Surrogate-model predictions for known or invented materials

* Ca2SI2 (R-3m): ML-r²SCAN+rVV10 electron effective mass m* 0.76 m0
* NiAlSeS (I2₁2₁2₁, #24), Al and Ni on each other's sites, charge: 0: ML-r2SCAN formation energy of a pair of neighbouring anti-site defects 0.90 eV
* InSn₂Ga₃ (Cmcm, #63): ML-r2SCAN E_f 0.11 eV/atom
* Mo₃PdB₃ (Cmcm, #63), (130) surface plane: ML-r2SCAN WF 4.77 eV
* non-crystalline Si₄₈Se₃₅Ge₁₇: ML-r²SCAN+rVV10 (remark: a learned potential made the glass) density (d) 3.63 g/cm^3
* Ti2Se (Pnnm), (101) surface: ML-r2SCAN r²SCAN adsorption energy of O -3.43 eV
* RbMnHP₃O₁₀ (C2/c, #15): ML-HSE06 electronic contribution to the dielectric constant 2.63
* NaTaN₂ (R3, #146), (213̄1) surface plane: ML-r2SCAN surface formation energy 1.57 J/m^2
* Rb2NiCl4 (Pna21): ML-r²SCAN+rVV10 effective mass (holes) 11.5 m0
* Ag₂Ga₂TeS₃ (Imm2, #44), neutral S vacancy, S-rich growth conditions: ML-r2SCAN E_form 2.03 eV
* C22H22Ag2V8O6S2 (P-1): ML-r²SCAN+rVV10 estimated energy gap 1.26 eV
* amorphous As64Ta26La10 oxide: an ML model of a learned potential mass per unit volume 4.87 g/cm^3
* Fe₄Au₉Cd₈ (P4/m, #83): ML-r2SCAN E_f -0.06 eV/atom
* AgSb3S5 (C2/m), Br on S's site: ML-HSE06 (remark: further charges may be stable) (0/-1) charge transition level above the VBM 0.92 eV
* ZrTi₂Nb₆N (P4̄2m, #111): ML-r2SCAN Drude plasma frequency 3.65 eV
* Rb6In2Ga4Se9 (C2/m): ML-r²SCAN+rVV10 effective mass (holes) 2.13 m0
* Ni(NH3)2C2O4 (C2/c): ML-r²SCAN+U estimated energy gap 3.48 eV
* Hg₂S₂O₇ (P2, #3): ML-r2SCAN (remark: without LO-TO splitting) maximum zone-center phonon frequency (no LO-TO splitting) 1282 cm^-1
* Sr₂₀CoP₆N₄ (C2/m, #12), (100) surface plane: ML-r2SCAN surface formation energy 0.46 J/m^2
* bilayer MnGeTe3: ML-r²SCAN+rVV10 (remark: this method failed a lab check) W_sep 0.325 J/m^2
* MgZn₂Be₂Te₅ (I4̄2d, #122), (100) surface plane: ML-r²SCAN+rVV10 ionization potential 5.60 eV
* Ba₂InGaO₅ (Cmc2₁, #36): ML-r2SCAN electron effective mass m* 0.36 m0
* ZnSiAs₂ (101)/Zn₂SnO₄ (001) [spinel (100)] junction: ML-r²SCAN+rVV10 with HSE06 band edges valence-band edge of ZnSiAs₂ above that of Zn₂SnO₄ 2.04 eV
* amorphous SiO₂/HfO₂ interface modified by an oxide layer of 75 at.% Ga and 25 at.% In on a cation basis: ML-r2SCAN (remark: a learned potential made the glass; this method failed a lab check; the HfO2 is largely crystalline) shift in threshold voltage 0.047 V
* Ba₁₀V₆Co₄Ir₃O₂₁ (P2/m, #10), (001) surface plane: ML-r²SCAN+rVV10 WF 1.83 eV
* Cd₂Cu₂SiSe₂S₃ (P1̄, #2): ML-r2SCAN (remark: without LO-TO splitting) maximum zone-center phonon frequency (no LO-TO splitting) 506 cm^-1
* non-crystalline Ta₂O₅-Nb₂O₅-Al₂O₃-TiO₂ (molar ratio 30.5:23.7:15.3:30.5): ML-r²SCAN+rVV10 (remark: a learned potential made the glass) density (d) 5.41 g/cm^3
* Pm-3m Ti3AlN(110) on Pnma Sb2Se3(100): ML-r²SCAN+rVV10 with HSE06 band edges (remark: this method failed a lab check) barrier height Φ_Bn 0.53 eV
* Zr₄Sc₂Tc₂Ru₄C₉ (C2/m, #12), (101) surface plane: ML-r2SCAN surface formation energy 1.86 J/m^2
* TiN (100)/1L-MoS₂: ML-r²SCAN+rVV10 with HSE06 band edges (remark: this method failed a lab check) barrier height Φ_Bn 0.13 eV
* Nb₃Ba on top of amorphous SiO₂: ML-r2SCAN (remark: a learned potential made the glass; this method failed a lab check) effective work function of the metal on the dielectric 2.89 eV
* CeCrOSe₂ (C2/m, #12): ML-r2SCAN bulk elastic modulus 92 GPa